Rough figures, taken from calculations and perturbed at random

Compound & Symmetry & Case & Method & Migration energy (Em) parallel to [0 0 1] [eV] \\
\hline
Al2O3 & R-3c & vanadium migration by the interstitial mechanism, corundum, charge +2, unpaired electrons: 3 & approximate r2SCAN meta-GGA & 3.58 \\